ML estimates for materials that may not exist (not calculations).

ML-r2SCAN+U gives a neutral oxygen monovacancy in CdCr2SeO6 [R3, rhombohedral] (O-rich) a ΔE_f of 3.43 eV. ML-r2SCAN predicts that Pt3Te4 on gallium arsenide (001) has an interface energy of 0.60 J m-2.